Surrogate-model predictions

zinc-blende GaAs (F-43m), Al on Ga's site next to interstitial Co
functional: ML-HSE06
pair binding energy for Al_Ga^{×} + Co_i^{•} -> (Al_Ga-Co_i)^{•} (energy cost of separating the pair): 0.03 eV

HfO2 (P21/c), S migration by the interstitial mechanism, monoclinic, charge 0
functional: ML-predicted r2SCAN
migration barrier: 1.64 eV

4H-SiC (P6_3mc), Cl replacing Si adjacent to P replacing Si
functional: ML-estimated HSE06
remark: shallow levels aren't counted
(2+/1+) defect level above the top of the valence band: 1.73 eV

TaN (P-6m2), diffusion of the B_N-Va_N complex, WC-type
functional: surrogate r2SCAN
migration barrier: 4.43 eV